BaCaMnCrSe₄ in I4̄ / ML-r²SCAN+rVV10 / log moment slope with log volume: 0.2
Ca3Mn9Co2Ni3As14 in P4/mmm / ML-r2SCAN / log moment slope with log volume: 0.8
CaTa₆Mn₇ in C2/m / ML-r2SCAN / log moment slope with log volume: 1.6
Mn₂Nb₃O₆ in P1̄ / ML-r²SCAN+rVV10 / log moment slope with log volume: 0.2
Ir₂Co₃Rh₃ in Pm / ML-r2SCAN / log moment slope with log volume: 1.0
La₂HfNi₄Ga₃ in P3m1 / ML-r2SCAN / log moment slope with log volume: 2.3
Ti₂Os₂WN₅ in P6̄m2 / ML-r2SCAN / log moment slope with log volume: 6.2
TiMnAl₁₆Pd₇N₇ in Pmma / ML-r2SCAN / log moment slope with log volume: 1.4